Surrogate-model predictions

ML-predicted r2SCAN+rVV10 gives Fm-3m ScB12(110) on R-3m Ca2PI(10-14) (remark: this method failed a lab check: work of separation) a work of separation of 1.63 J/m². ML-predicted r2SCAN+rVV10 gives a PtSb(10-10)/BiOI(001) junction (remark: this method failed a lab check: work of separation) a work of separation of 0.26 J/m². ML-predicted r2SCAN+rVV10 predicts that an AgLaOS(102)/SrS(100) junction has a work of separation of 0.64 J/m². ML-predicted r2SCAN+rVV10 predicts that a TiW(110) [bcc (110)]/Mo(110) junction has a work of separation of 6.53 J/m². ML-predicted r2SCAN+rVV10 gives a TmAu(110)/Y₂C(10-14) junction a work of separation of 2.01 J/m². ML-predicted r2SCAN+rVV10 predicts that a Sn(101)/ScAlN₂(010) [wurtzite (10-10)] junction (remark: this method failed a lab check: work of separation) has a work of separation of 1.65 J/m². ML-predicted r2SCAN+rVV10 gives a cubic ZrO₂(111)/RbDyO₂(0001) junction a work of separation of 0.29 J/m². ML-predicted r2SCAN+rVV10 predicts that a Zr₅Si₃(10-10)/Sc₃InN(110) junction has a work of separation of 2.71 J/m². ML-predicted r2SCAN+rVV10 gives an IrGe₄(0001)/Cs₂SnCl₆(111) junction (remark: this method failed a lab check: work of separation) a work of separation of 0.25 J/m². ML-predicted r2SCAN+rVV10 predicts that a Rb₂HgO₂(001)/KErS₂(0001) junction has a work of separation of 0.51 J/m². ML-predicted r2SCAN+rVV10 gives a Nb₅N₆(0001)/LiNbO₂(0001) junction (remark: this method failed a lab check: work of separation) a work of separation of 3.05 J/m². ML-predicted r2SCAN+rVV10 gives a ZnCl₂(100)/CaAgAs(0001) junction a work of separation of 0.98 J/m². ML-predicted r2SCAN+rVV10 gives a LaSn₃(110)/Fe₃O₄(110) junction a work of separation of 1.59 J/m². ML-predicted r2SCAN+rVV10 gives a HgIn(01-12)/Cu₆Sn₅(100) junction a work of separation of 1.36 J/m². ML-predicted r2SCAN+rVV10 gives a ZrW₂(110)/Y₃Ge₅(010) junction a work of separation of 3.41 J/m². ML-predicted r2SCAN+rVV10 predicts that an YB₁₂(111)/MnO₂(101) junction (remark: this method failed a lab check: work of separation) has a work of separation of 3.5 J/m². ML-predicted r2SCAN+rVV10 gives a Ta₅B₆(010)/Pd₁₃Te₃(100) junction a work of separation of 4.57 J/m². ML-predicted r2SCAN+rVV10 predicts that a RbSmSe₂(10-14)/LuNiSb(110) junction has a work of separation of 0.94 J/m². ML-predicted r2SCAN+rVV10 gives Ni(001) on CeO2(111) (fluorite structure) (remark: this method failed a lab check: a work of adhesion's change between two substrates) a work of separation of 2.04 J/m². ML-predicted r2SCAN+rVV10 gives a Pt(100)/Ca₂Sn(001) junction (remark: this method failed a lab check: work of separation) a work of separation of 3.3 J/m². ML-predicted r2SCAN+rVV10 gives a SrPd₂(100)/PrOI(001) junction (remark: this method failed a lab check: work of separation) a work of separation of 0.63 J/m². ML-predicted r2SCAN+rVV10 gives P42/mnm MnF2(100) on F-43m AlP(110) a work of separation of 1.09 J/m². ML-predicted r2SCAN+rVV10 predicts that the Sr(001)–delafossite-type PdCoO₂(01−12) interface (remark: this method has passed no lab check, and failed one on pairs that react) has a work of separation of 2.1 J/m². ML-predicted r2SCAN+rVV10 gives a LaSn₃(100)/ScNi₂(110) junction a work of separation of 2.94 J/m².